Machine-learning estimates, not calculations

| compound | case | method | result |
|---|---|---|---|
| β-carborundum | (Zn_Si–Hᵢ) defect complex | estimated HSE06 | pairing energy for EF = Ev + Eg/2 (positive if bound) 2.32 eV |
| monoclinic hafnium dioxide | (Be_Hf–K_Hf) defect complex | ML-predicted HSE06 | pairing energy for Be_Hf′′ + K_Hf′′ → (Be_Hf-K_Hf)′′′′ (positive if bound) 0.84 eV |